{"formula": "MoO2I2", "sg": "Cc", "xc": "ML-r²SCAN+D4", "average LTC at 300 K excluding isotope scattering, from r2SCAN Boltzmann transport calculations [W m-1 K-1]": 3.5}
{"formula": "Mg4GaAl", "sg": "Amm2", "xc": "ML-r2SCAN", "bulk modulus B [GPa]": 50.0}
{"formula": "Na2GdSc14Cl29", "sg": "Pnma", "xc": "ML-r²SCAN+rVV10", "mh [mₑ]": 6.5}
{"formula": "Ta2Mn3Si", "sg": "P6_3/mmc", "xc": "ML-r2SCAN", "bulk modulus B [GPa]": 196}
{"formula": "Ta3Ge2", "sg": "P4/mbm", "xc": "ML-PBEsol", "formation energy from the elements [eV/atom]": -0.35}
{"formula": "(001)-oriented La3SbSe2 surface", "sg": "Immm", "xc": "ML-RPBE", "adsorption energy of atomic hydrogen at the GGA-RPBE level [eV]": 0.15}
{"formula": "Mg2Cu4Al3", "sg": "P-31m", "xc": "ML-r2SCAN", "formation energy from the elements [eV/atom]": -0.16}
{"formula": "monolayer WSe2 covered by a-Ta0.6Al0.4O2.1", "xc": "ML-r²SCAN with hybrid band edges", "remark": "a learned potential made the glass; this method failed a lab check", "electron injection barrier [eV]": 0.65}
{"formula": "Rh2PdSi3", "sg": "P2_1/c", "xc": "ML-r2SCAN", "Drude plasma frequency [eV]": 3.17}
{"formula": "(11-20)-oriented Hf3Co4Zn surface", "sg": "R-3m", "xc": "ML-r²SCAN+rVV10", "work function Φ [eV]": 4.34}
{"formula": "(10-12)-oriented La2Cu4Ni3Pt3 surface", "sg": "P6/mmm", "xc": "ML-r2SCAN", "surface energy σ [J m⁻²]": 1.66}
{"formula": "Fe2IrC2", "sg": "P4/mbm", "case": "(211) surface", "xc": "ML-r2SCAN", "work function Φ [eV]": 4.82}